Machine-learning estimates, not calculations

Compound; Functional; Remark; Result
I4/mmm ZrAl3(001) on P4/mmm BaNb4O6(001); surrogate r²SCAN+rVV10; -; interface separation energy 2.24 J/m^2
film of A15 Nb3Au (110) on tetragonal CuGaTe2 (110); surrogate r²SCAN+rVV10; this method failed a lab check: work of separation; interface separation energy 2.62 J/m^2
Ce (001) coating on spinel-type ZnGa2O4 (001); surrogate r²SCAN+rVV10; this method failed a lab check: a work of adhesion's change between two substrates; work of interfacial separation per unit area 2.18 J/m^2
film of orthorhombic AlInN2 (100) [wurtzite (11-20)] on monoclinic La2Si2O7 (001); surrogate r²SCAN+rVV10; -; interface separation energy 1.81 J/m^2
F-43m ZnSe(110) on F-43m TiNiSn(110); surrogate r²SCAN+rVV10; -; interface separation energy 2 J/m^2
AgMg (110) coating on zabuyelite-type Li2CO3 (001); surrogate r²SCAN+rVV10; this method failed a lab check: a work of adhesion's change between two substrates; work of interfacial separation per unit area 0.43 J/m^2
Pm-3m YMg(100) on Fd-3m LaPt2(110); surrogate r²SCAN+rVV10; -; interface separation energy 3.48 J/m^2
film of monoclinic Ga2Se3 (010) on rhombohedral NaInS2 (10-14); surrogate r²SCAN+rVV10; -; interface separation energy 0.53 J/m^2